Properties predicted by machine learning (not calculations).

| Compound | Space group | Functional | Estimated band gap [eV] |
|---|---|---|---|
| Rb2 S1 Se6 U1 Y1 | P2/m | ML-hybrid DFT (HSE06) | 1.39 |
| C6H8Cl8As4Pt | Pnnm | ML-hybrid DFT (HSE06) | 3.09 |